These calculated values have been blurred a little, so none is exact.

For the vacancy–vacancy complex ($\mathrm{V_{O}}$–$\mathrm{V_{O}}$) in zircon-type hafnium orthosilicate, the association energy (neutral pair from neutral constituents, isolated defects minus complex) at the approximate hybrid DFT (HSE06) level of theory is about 0.27 eV.
For the zirconium–copper complex ($\mathrm{Zr_{Si}}$–$\mathrm{Cu_{i}}$) in alpha-quartz silicon dioxide, the (+1/+2) double donor level above the valence band at the approximate DFT (r2SCAN) level of theory is 0.45 eV.
The predicted upper limit on E$_{mig}$ for (0 1 0) in-plane diffusion for the titanium–vacancy pair moving on the hafnium sublattice in polar orthorhombic hafnium dioxide (q = -4), using approximate DFT (r2SCAN), is about 3.0 eV.
In this work, the band offset VBM(Al$_{0.9375}$Ga$_{0.0625}$P) − VBM(GaAs$_{0.0625}$P$_{0.9375}$) for a Ga$_{0.0625}$Al$_{0.9375}$P/GaP$_{0.9375}$As$_{0.0625}$ heterostructure, pseudomorphic on GaAs$_{0.0625}$P$_{0.9375}$(001) at the approximate HSE06 + SOC level is -0.64 eV.
Turning to F on N's site next to Sc on Ga's site in wurtzite GaN (P63mc), the approximate DFT (r2SCAN) lowest obtained energy ΔE$_{min}$ at 3.73 Å defect spacing and charge +2, measured from the closest-pair configuration amounts to 0.3 eV.
Entry for BiOCl on Mo0.5W0.5Se2 (remark: this method failed a lab check: barrier for holes): approximate r²SCAN+rVV10 with HSE06 band edges band offset VBM(Mo$_{0.5}$W$_{0.5}$Se$_{2}$) − VBM(BiOCl) = 2.99 eV.
We consider a ZnTe$_{0.625}$Se$_{0.375}$/Hg$_{0.3125}$Cd$_{0.5625}$Mg$_{0.125}$S heterostructure, pseudomorphic on InP(001), for which the approximate HSE06 + SOC band offset VBM(ZnSe$_{0.375}$Te$_{0.625}$) − VBM(Hg$_{0.3125}$Cd$_{0.5625}$Mg$_{0.125}$S) is about 1.09 eV.
Note on In0.4375Ga0.5625As0.1875Sb0.8125/In0.5625Ga0.4375As0.125Sb0.875 on InAs0.375Sb0.625(001) (remark: a layer has next to no gap): band offset CBM(In$_{0.5625}$Ga$_{0.4375}$As$_{0.125}$Sb$_{0.875}$) − CBM(In$_{0.4375}$Ga$_{0.5625}$As$_{0.1875}$Sb$_{0.8125}$) with approximate HSE06 + SOC is 0.0 eV.
